formula  symmetry  case  theory  formation energy E_f [eV]
CaMn3Nd2Si9  Fmm2, #42  neutral Nd vacancy, μ_Nd at the Nd-rich limit  ML-r²SCAN  4.3
CrO8P2Y  P-3m1, #164  neutral O vacancy, μ_O at the O-rich limit  ML-r²SCAN+rVV10  4.8
Re2GeTeAs3S  R3  neutral Te vacancy, Te-rich  ML-r²SCAN+rVV10  3.3
Al3Zn  Pm-3m  neutral Zn vacancy, Zn-rich  ML-r²SCAN  0.5
N2Pd2Sn  R-3m, #166  neutral N vacancy, μ_N at the N-rich limit  ML-r²SCAN  -0.1
Fe6TiO8  Fm-3m  neutral O vacancy, O-rich  ML-HSE06  4.7
AgLi2Sb  Cmcm, #63  neutral Ag vacancy, μ_Ag at the Ag-rich limit  ML-r²SCAN  0.6
O16TiZr7  Immm, #71  neutral Ti vacancy, μ_Ti at the Ti-rich limit  ML-r²SCAN  14.9
HfMgN3V  Ibca, #73  neutral N vacancy, μ_N at the N-rich limit  ML-r²SCAN  2.9
Ag3O4PdY  C2/c, #15  neutral Pd vacancy, μ_Pd at the Pd-rich limit  ML-r²SCAN  2.2
Cs4MgGa3Ti3O12(SbO4)  P21  neutral O vacancy, O-rich  ML-HSE06  2.6
CsRu2Si2  P21212, #18  neutral Ru vacancy, μ_Ru at the Ru-rich limit  ML-r²SCAN  1.7
HfMn4Ti5  P4/mmm, #123  neutral Mn vacancy, μ_Mn at the Mn-rich limit  ML-r²SCAN  1.4
O16Sr2Zr7  R-3, #148  neutral O vacancy, μ_O at the O-rich limit  ML-r²SCAN  6.3
Ag7Te  Fm-3m, #225  neutral Te vacancy, μ_Te at the Te-rich limit  ML-r²SCAN  0.8
Ca2Ag8BiPt9  P4/mmm  neutral Ca vacancy, Ca-rich  ML-r²SCAN  3.8
Au2B2Ir5Zn  P4/mbm, #127  neutral Ir vacancy, μ_Ir at the Ir-rich limit  ML-r²SCAN  0.8
Ag12AlGa2Li4  P6mm, #183  neutral Ga vacancy, μ_Ga at the Ga-rich limit  ML-r²SCAN  1.1
Mn4Nb7Pd2  Cmcm, #63  neutral Pd vacancy, μ_Pd at the Pd-rich limit  ML-r²SCAN  2.3
ClF2PrTl5Yb  P-1, #2  neutral Tl vacancy, μ_Tl at the Tl-rich limit  ML-r²SCAN+rVV10  0.6
Ba2CoO6Pd  C2/m, #12  neutral Ba vacancy, μ_Ba at the Ba-rich limit  ML-r²SCAN+U  9.3
IrRh3Ti4  P4/mmm, #123  neutral Ir vacancy, μ_Ir at the Ir-rich limit  ML-r²SCAN  2.3
Sr2ScInO5  Ima2  neutral O vacancy, O-rich  ML-r²SCAN  3.9
GeRhZr  P-62c, #190  neutral Rh vacancy, μ_Rh at the Rh-rich limit  ML-r²SCAN  2.3
C2Cr4GeSn  P-6m2, #187  neutral C vacancy, μ_C at the C-rich limit  ML-r²SCAN  1.1
Ba4Sc6Se15Sr2  Pnna, #52  neutral Ba vacancy, μ_Ba at the Ba-rich limit  ML-GGA-PBEsol  6.0
Ag3CdSr4  Pmm2, #25  neutral Sr vacancy, μ_Sr at the Sr-rich limit  ML-r²SCAN  1.7
GaLaPt  P-62m, #189  neutral Pt vacancy, μ_Pt at the Pt-rich limit  ML-r²SCAN  2.5
Os2ScSr2  Immm, #71  neutral Sc vacancy, μ_Sc at the Sc-rich limit  ML-r²SCAN  2.8
CuLa2MnO6  P21/c, #14  neutral O vacancy, μ_O at the O-rich limit  ML-r²SCAN+U  3.1
AuPd2Sr  C2/c, #15  neutral Pd vacancy, μ_Pd at the Pd-rich limit  ML-r²SCAN  0.8
Co4PdPt4  I4/mmm, #139  neutral Co vacancy, μ_Co at the Co-rich limit  ML-r²SCAN  1.4